Estimates for ideal, clean interfaces

| crystal | functional | remark | work of separation [J/m²] |
|---|---|---|---|
| antiperovskite K3OI(100) deposited on cubic KBr(100) | surrogate r2SCAN+rVV10 | - | 0.33 |
| hexagonal AuSn(0001) deposited on monoclinic Ni3Sn4(001) | surrogate r2SCAN+rVV10 | - | 1.84 |
| CaO(110) (rock salt structure) with a Mg(0001) overlayer | surrogate r2SCAN+rVV10 | this method failed a lab check: a work of adhesion's change between two substrates | 1.32 |
| Fm-3m Co2MnAl(110) on Fm-3m ZrC(100) | surrogate r2SCAN+rVV10 | - | 2.96 |
| tetragonal Si3Ge(110) [diamond structure (100)] deposited on cubic IrP3(100) | surrogate r2SCAN+rVV10 | - | 2.24 |
| hexagonal Ho(10-10) deposited on tetragonal BaNb4O6(001) | surrogate r2SCAN+rVV10 | - | 2.57 |
| CsCl-type PrHg(111) deposited on tetragonal Ni2B(110) | surrogate r2SCAN+rVV10 | - | 3.13 |
| monoclinic Nb6C5(11-1) deposited on orthorhombic Pd2B(110) | surrogate r2SCAN+rVV10 | - | 3.1 |
| α-B6O(10-11) deposited on tetragonal InPS4(100) | surrogate r2SCAN+rVV10 | - | 1.83 |
| cubic TiRu(100) deposited on tetragonal Sr4As2O(001) | surrogate r2SCAN+rVV10 | this method failed a lab check: work of separation | 1.72 |
| R-3c LaCuO3(01-12) on Fd-3m C(100) | surrogate r2SCAN+rVV10 | this method failed a lab check: work of separation | 6.74 |
| Fm-3m Co2MnGa(110) on P21/c Ca3WO6(10-1) | surrogate r2SCAN+rVV10 | this method failed a lab check: work of separation | 1.79 |
| cubic Ir(111) deposited on cubic Cs2SnCl6(111) | surrogate r2SCAN+rVV10 | this method failed a lab check: work of separation | 0.68 |
| rhombohedral HgIn(11-20) deposited on α-Al(111) | surrogate r2SCAN+rVV10 | - | 1.2 |
| fluorite-type NiSi2(110) deposited on rhombohedral BiI3(01-12) | surrogate r2SCAN+rVV10 | this method failed a lab check: work of separation | 0.45 |
| cubic RuSi(110) deposited on cubic LiBr(110) | surrogate r2SCAN+rVV10 | - | 0.44 |